Rough figures, taken from calculations and perturbed at random

| compound | space group | system | method | result |
|---|---|---|---|---|
| wurtzite AlN | - | Be-on-Al substitution adjacent to a single Li atom replacing Al | approximate HSE06 | binding energy of the +1 complex 0.08 eV |
| sapphire (Al2O3) | - | F_O-Mg_Al pair | approximate HSE06 | binding energy (positive if they attract) (F_O(-1) + Mg_Al(-1) → F_O–Mg_Al(-2)) 0.05 eV |
| orthorhombic Si2N2O | - | complex of B in place of one Si atom and substitutional O on the N sublattice | approximate HSE06 | binding energy (positive if they attract) (B_Si(0) + O_N(+1) → B_Si–O_N(+1)) 1.28 eV |
| diamond cubic Si | Fd-3m | N atom at an interstitial site beside Sb substituting for Si | approximate HSE06 | binding energy of the neutral pair 0.9 eV |